Output of a DFT surrogate for materials that may not exist (not first-principles results)

At the ML-HSE06 with spin–orbit coupling level, the GaAsSb (Sb content 37.5%)/In₀.₅Al₀.₅As₀.₆₂₅Sb₀.₃₇₅ heterojunction, (110) orientation, at the in-plane lattice constant of GaSb (remark: this method failed a lab check) shows an electron barrier from the first layer into the second of 0.6 eV.
According to ML-HSE06 with spin–orbit coupling, In0.4375Al0.5625As/Zn0.4375Mg0.5625Se0.9375Te0.0625 on ZnSe(001) (remark: this method failed a lab check) has an electron barrier from the first layer into the second of 0.0 eV.
According to ML-HSE06 with spin–orbit coupling, the In₀.₁₂₅Ga₀.₈₇₅As₀.₀₆₂₅Sb₀.₉₃₇₅/Al₀.₈₇₅Ga₀.₁₂₅As₀.₁₈₇₅Sb₀.₈₁₂₅ heterojunction, (001) orientation, at the in-plane lattice constant of InP (remark: this method failed a lab check) has an electron barrier from the first layer into the second of 0.1 eV.
According to ML-HSE06 with spin–orbit coupling, the ZnCdSe (Zn content 31.25%)/InP heterojunction, (110) orientation, at the in-plane lattice constant of AlP₀.₅Sb₀.₅ (remark: this method failed a lab check) has an electron barrier from the first layer into the second of 0.2 eV.
According to ML-HSE06 with spin–orbit coupling, InP/AlAs on InP(001) (remark: this method failed a lab check) has an electron barrier from the first layer into the second of 0.3 eV.
According to ML-HSE06 with spin–orbit coupling, GaAs/In0.5625Al0.4375As0.6875P0.3125 on GaAs(001) (remark: this method failed a lab check) has an electron barrier from the first layer into the second of 0.2 eV.
At the ML-HSE06 with spin–orbit coupling level, the InAs/In₀.₇₅Al₀.₂₅As₀.₅Sb₀.₅ heterojunction, (001) orientation, at the in-plane lattice constant of InP (remark: this method failed a lab check) shows an electron barrier from the first layer into the second of 0.7 eV.
According to ML-HSE06 with spin–orbit coupling, GaSb/In0.0625Al0.9375As on InP(001) (remark: this method failed a lab check) has an electron barrier from the first layer into the second of -0.2 eV.
At the ML-HSE06 with spin–orbit coupling level, the In₀.₁₈₇₅Ga₀.₈₁₂₅As₀.₆₂₅Sb₀.₃₇₅/Zn₀.₂₅Cd₀.₃₁₂₅Mg₀.₄₃₇₅Se heterojunction, (001) orientation, at the in-plane lattice constant of GaAs₀.₄₃₇₅Sb₀.₅₆₂₅ (remark: this method failed a lab check) shows an electron barrier from the first layer into the second of 0.3 eV.
According to ML-HSE06 with spin–orbit coupling, ZnSe0.5625Te0.4375/InAs0.0625P0.9375 on InP(001) (remark: this method failed a lab check) has an electron barrier from the first layer into the second of -0.6 eV.
According to ML-HSE06 with spin–orbit coupling, the InGaSb (In content 25%)/In₀.₀₆₂₅Al₀.₇₅Ga₀.₁₈₇₅Sb heterojunction, (001) orientation, at the in-plane lattice constant of GaSb (remark: this method failed a lab check) has an electron barrier from the first layer into the second of 0.6 eV.
According to ML-HSE06 with spin–orbit coupling, the In₀.₅Al₀.₁₈₇₅Ga₀.₃₁₂₅Sb/Hg₀.₅Cd₀.₅Se₀.₆₂₅Te₀.₃₇₅ heterojunction, (110) orientation, at the in-plane lattice constant of InSb (remark: this method failed a lab check) has an electron barrier from the first layer into the second of -0.7 eV.